ML-r2SCAN+rVV10 gives monoclinic Cd$_{7}$GaSb$_{16}$(11$\bar{1}$) surface (C2/c, monoclinic) a VBM depth below vacuum of 4.6 eV.
ML-DFT-r2SCAN predicts that orthorhombic Cu$_{2}$CdGeOS$_{3}$(010) surface (Pmn2$_{1}$, orthorhombic) has a VBM depth below vacuum of 5.2 eV.
ML-r2SCAN+U+rVV10 gives a (010) slab of orthorhombic FeO(AsO$_{3}$) (Pna2$_{1}$, orthorhombic) a VBM depth below vacuum of 8.1 eV.
ML-DFT-r2SCAN predicts that monoclinic MgSi$_{2}$PN$_{5}$(102) surface (P2$_{1}$, monoclinic) has a VBM depth below vacuum of 5.2 eV.
ML-r2SCAN+rVV10 gives monoclinic K$_{2}$Na$_{2}$BeP$_{2}$(201) surface (C2/m, monoclinic) a VBM depth below vacuum of 2.6 eV.
ML-DFT-r2SCAN gives orthorhombic NaNb$_{5}$O$_{13}$(100) surface (Fmmm, orthorhombic) a VBM depth below vacuum of 6.8 eV.
ML-r2SCAN+rVV10 predicts that trigonal FrTh$_{2}$As$_{2}$P(01$\bar{1}$6) surface (P$\bar{3}$m1, trigonal) has a VBM depth below vacuum of 3.8 eV.
ML-DFT-r2SCAN predicts that orthorhombic TiO$_{2}$(011) surface (Pmmm, orthorhombic) has a VBM depth below vacuum of 7.7 eV.